Estimates only: a machine-learned model predicted what each named method would give, and no value below is a calculation or measurement. Some random noise has been added.

ML-HSE06 predicts the stepwise interstitial binding energy for a monovacancy with three P substituted in its first shell in Ge (Fd-3m) after capturing one vanadium atom in an interstitial position (remark: all defects neutral) to be 3.7 eV.
If ML-HSE06 is used for a vacant site bordered by one S and one Mg in substitutional positions in silicon (remark: all defects neutral), the resulting total cluster binding energy is about 5.17 eV.
Within ML-HSE06, the pair binding energy (neutral charge states, negative if unbound) for the nearest-neighbour configuration of Ag occupying one Si site and the Sc_Si substitutional defect in SiGe (F-43m) comes to about 0.78 eV.
ML-HSE06 | the O interstitial with substitutional Mg on the Si site as its nearest neighbour in Si (Fd-3m) | pair binding energy (neutral charge states, negative if unbound) | 1.40 eV
In the case of the defect in Si (Fd-3m) made by adding an interstitial Pt atom to a cluster of three Be substituted next to a vacancy, the capture energy (drop in energy on adding one neutral interstitial to the neutral cluster) from ML-HSE06 is about 3.8 eV.
The ML-HSE06 number for the neutral-state binding energy of Si containing Ca at a site normally held by Si and a single Ag interstitial as nearest neighbours is 2.61 eV.
The predicted trapping energy (energy released when the neutral cluster binds one more neutral interstitial) for an extra Ni atom between lattice sites added to the vacancy-dopant cluster Zn4V in Ge (Fd-3m), using ML-HSE06, is 1.26 eV.
For Al on the Ge sublattice adjacent to one Na atom in place of a host Si atom in SiGe, we find the ML-HSE06 pairing energy (isolated neutral defects minus neutral pair, positive if bound) to be 1.05 eV.
Within the ML-HSE06 approximation, the neutral binding energy (referenced to the two isolated neutral defects, positive if pairing is favoured) for one H atom in place of a host Ge atom and a single Pd interstitial on neighbouring sites in SiGe, ordered as zinc blende (the real alloy is random) takes the value 3.1 eV.
Going by ML-HSE06, the neutral-state binding energy for Al at a site normally held by Ge and Y occupying one Ge site on neighbouring sites in Ge should be about 0.9 eV.
For the dopant-decorated vacancy InSe2V in germanium, we find the ML-HSE06 total binding energy (energy released on assembling the neutral cluster from isolated neutral defects) to be 5.29 eV.
The complex binding energy (sum of the two neutral formation energies minus that of the neutral pair) obtained with ML-HSE06 for the nearest-neighbour configuration of substitutional P on the Ge site and one Nb atom in place of a host Si atom in SiGe (F-43m) is 1.4 eV.
Using ML-HSE06, we find that the total binding energy (neutral cluster relative to all its separate neutral parts, positive if bound) for a monovacancy with two P and one Ga substituted in its first shell in Ge is 3.5 eV.
ML-HSE06 binding energy (energy released when two neutral defects form a neutral pair) for substitutional Cu on the Ge site immediately neighbouring substitutional Hf in Ge: 0.99 eV.
[ML-HSE06] The binding energy (separated minus paired, all defects neutral) for silicon containing the Mo_Si substitutional defect and the Co_i defect as nearest neighbours is about 1.8 eV.
In this work, the defect-pair binding energy (all species neutral, positive for attraction) for As substituting for Si immediately neighbouring Be at a site normally held by Ge in SiGe, ordered as zinc blende (the real alloy is random) at the ML-HSE06 level is 1.86 eV.
If ML-HSE06 is used for a vacant site bordered by two Sn and one Mg in substitutional positions in Ge (Fd-3m) (remark: all defects neutral), the resulting total vacancy-dopant binding energy is 2.9 eV.
